Surrogate-model predictions

{"compound": "Ti₂AlN(10-10) on top of NbRu(101)", "method": "ML-estimated r²SCAN+rVV10", "work of separation [J/m²]": 3.07}
{"compound": "Al(110) on top of ScPd₃(111)", "method": "ML-estimated r²SCAN+rVV10", "work of separation [J/m²]": 3.12}
{"compound": "NbGe₂(10-10) on top of TiSi(210)", "method": "ML-estimated r²SCAN+rVV10", "work of separation [J/m²]": 2.62}
{"compound": "Ti(0001) on top of Pd₂Ge(11-21)", "method": "ML-estimated r²SCAN+rVV10", "work of separation [J/m²]": 4.14}